Estimates, from a fitted model

# ML-estimated unit-cell parameter a [Å]
InSiSe3 (No. 148) is 6.6
P42/mnm SiTa2O6 is 5.48
Al9.6Co17.8Cu12.2Fe20.4Ni40 (No. 225) is 3.33
NdSb4 (No. 127) is 6.9
Ti0.96Zr0.04 (No. 194) is 3.45
AuNd2NaO5 (No. 117) is 7.1
CoTlLi2 (No. 216) is 6.15
GaY2LiO6 (No. 148) is 6.9
SnTb3P (No. 221) is 5.20
Nb0.15Mo0.85B2 (No. 191) is 3.00
F-43m ErCo4Cd is 6.8
CoCaKF6 (No. 136) is 7.0
EuKTe2 (No. 166) is 4.76
BiI0.2Cl0.8O (No. 129) is 3.92
YbCo0.703Ni0.037Bi1.9 (No. 129) is 5.65
P63/m Bi3Pb5ClO12 is 10.5